Machine-learning estimates:

CVO(AsO4) (P-1), (100) slab, from the bulk band edges
functional: ML-r2SCAN+U
valence band maximum below the vacuum level: 6.09 eV

MgBAlF6 (P312), (2-1-12) slab, from the bulk band edges
functional: ML-r2SCAN
valence band maximum below the vacuum level: 6.97 eV

Na2F3 (Fdd2), (010) slab, from the bulk band edges
functional: ML-HSE06
valence band maximum below the vacuum level: 8.85 eV

MgW2O4 (Fd-3m), (100) surface, from the bulk band edges
functional: ML-r2SCAN+U
valence band maximum below the vacuum level: 4.61 eV